Lab notebook, p. 12: BiMnN3, ML-estimated modulus of compression = 91 GPa
Recall: the ML-estimated compression modulus of Mg0.3Fe0.7O is 169 GPa.
RhAl4 (space group P63/mmc) is associated with an ML-estimated bulk modulus of 119 GPa.